Approximate values: calculated results with some random noise added.

At the approximate r²SCAN with hybrid band edges level, the VBM of the semiconductor relative to the insulator for the a-Sc0.8B0.2O1.5–InGaAs2 interface (remark: a learned potential made the glass; this method failed its lab check) is about 2.78 eV.
The value we adopt for the approximate r²SCAN with HSE06 band edges p-type Schottky barrier of Sn3Y deposited on a-ZrO2 (remark: a learned potential made the glass; doubtful) is 3.64 eV.
The predicted p-type Schottky barrier for SeO2(100) (P42/mbc) covered by Ta(110) (Im-3m) (remark: this method failed a lab check: a barrier's change between two metals on one substrate), using approximate r²SCAN+rVV10 with HSE06 band edges, is 2.67 eV.
The approximate r²SCAN+rVV10 with HSE06 band edges prediction for the p-type Schottky barrier of monolayer SnS2 in contact with Ca2N (remark: the sheet didn't stay whole; this method failed a lab check: a barrier's change between two contacts, against spectra) is 1.82 eV.
Approximate r²SCAN+rVV10 with HSE06 band edges predicts the p-type Schottky barrier for LiNbO3(11-20) (R3c) covered by TiRu(100) (Pm-3m) (remark: this method failed a lab check: a barrier's change between two metals on one substrate) to be 4.3 eV.
Based on approximate r²SCAN with HSE06 band edges, the p-type Schottky barrier for AgZn on 3C-SiC(001) (remark: this method failed its lab check) is estimated at 2.1 eV.
